A fitted model's guesses for possibly hypothetical materials

crystal & space group & functional & remark & result \\
\hline
Zn6Ga8Cl6O13F4 & P42/nmc & ML-r²SCAN & - & high-frequency relative permittivity 3.3 \\
GaSb/Al0.25Ga0.75Sb on GaSb(110) & - & ML-HSE06 + SOC & this method failed a lab check & ΔEc (Al0.25Ga0.75Sb relative to GaSb) 0.2 eV \\